Estimates, from a fitted model

# ML-estimated volume per atom V₀ [Å³/atom]; ML-estimated formation enthalpy [eV/atom]
RaSmSF3: 19.61 -3.74
Rb4U2P2O13: 17.63 -2.87